Predictions of a model fitted to DFT for real and hypothetical materials.

Calculations on 68.2BaO·15.6Al2O3·16.2SiO2 glass with ML-r2SCAN+rVV10 (remark: a learned potential made the glass) yield an E_form of -3.19 eV atom⁻¹. With ML-r2SCAN+rVV10, we obtain for amorphous Sn52Zn36In12 oxide (remark: a learned potential made the glass) an E_form of -1.71 eV atom⁻¹. Calculations on 77Y2O3·23TiO2 glass with ML-r2SCAN+rVV10 (remark: a learned potential made the glass) yield an E_form of -3.77 eV atom⁻¹. With ML-r2SCAN, we obtain for B23P15H62 glass (remark: a learned potential made the glass) an E_form of -0.52 eV atom⁻¹. With ML-r2SCAN+rVV10, we obtain for Ga3Ge14Se83 glass (remark: a learned potential made the glass) an E_form of -0.08 eV atom⁻¹. With ML-r2SCAN, we obtain for glassy W55Nb45 (remark: a learned potential made the glass) an E_form of 0.31 eV atom⁻¹. With ML-r2SCAN+rVV10, we obtain for 56.9Ta2O5·15.6La2O3·11Al2O3·16.5HfO2 glass (remark: a learned potential made the glass) an E_form of -3.25 eV atom⁻¹. With ML-r2SCAN+rVV10, we obtain for 73ZnO·27TeO2 glass (remark: a learned potential made the glass) an E_form of -1.48 eV atom⁻¹. With ML-r2SCAN+rVV10, we obtain for amorphous Ge37Te57Se6 (remark: a learned potential made the glass) an E_form of 0.04 eV atom⁻¹. Calculations on 57ZnO·43SiO2 glass with ML-r2SCAN+rVV10 (remark: a learned potential made the glass) yield an E_form of -2.31 eV atom⁻¹. With ML-r2SCAN+rVV10, we obtain for 78.8MgO·18.8Sc2O3·2.4P2O5 glass (remark: a learned potential made the glass) an E_form of -3.18 eV atom⁻¹. Calculations on 53.8In2O3·27.7MgO·18.5ZrO2 glass with ML-r2SCAN+rVV10 (remark: a learned potential made the glass) yield an E_form of -2.20 eV atom⁻¹. With ML-r2SCAN+rVV10, we obtain for Ge36P33S31 glass (remark: a learned potential made the glass) an E_form of -0.06 eV atom⁻¹. Calculations on amorphous Fe37Bi35Te28 oxide with ML-r2SCAN+rVV10 (remark: a learned potential made the glass) yield an E_form of -1.51 eV atom⁻¹. Calculations on 29.9Na2O·42.3ZrO2·16.1La2O3·11.7CaO glass with ML-r2SCAN+rVV10 (remark: a learned potential made the glass) yield an E_form of -3.10 eV atom⁻¹. Calculations on 60.5GeO2·36.9ZnO·2.6Al2O3 glass with ML-r2SCAN+rVV10 (remark: a learned potential made the glass) yield an E_form of -1.76 eV atom⁻¹. Calculations on amorphous Si44Al32Ir24 oxynitride with 35% N with ML-r2SCAN+rVV10 (remark: a learned potential made the glass) yield an E_form of -2.15 eV atom⁻¹. With ML-r2SCAN+rVV10, we obtain for 52SnO2·13Al2O3·22.6ZnO·12.4MgO glass (remark: a learned potential made the glass) an E_form of -2.15 eV atom⁻¹. With ML-r2SCAN+rVV10, we obtain for 52.9SnO2·25.7Ga2O3·21.3P2O5 glass (remark: a learned potential made the glass) an E_form of -2.04 eV atom⁻¹. Calculations on 44.6Al2O3·20.7P2O5·34.7ZrO2 glass with ML-r2SCAN+rVV10 (remark: a learned potential made the glass) yield an E_form of -3.11 eV atom⁻¹. Calculations on amorphous Sb16Ba17Se52Te15 with ML-r2SCAN+rVV10 (remark: a learned potential made the glass) yield an E_form of -0.57 eV atom⁻¹. With ML-r2SCAN+rVV10, we obtain for amorphous Ti94C6 at 2.618 g/cm³ (remark: a learned potential made the glass) an E_form of 0.18 eV atom⁻¹. Calculations on 73.9Ta2O5·13.9HfO2·12.2ZrO2 glass with ML-r2SCAN+rVV10 (remark: a learned potential made the glass) yield an E_form of -3.11 eV atom⁻¹. Calculations on Sn9Ge26Sb17S48 glass with ML-r2SCAN+rVV10 (remark: a learned potential made the glass) yield an E_form of -0.19 eV atom⁻¹.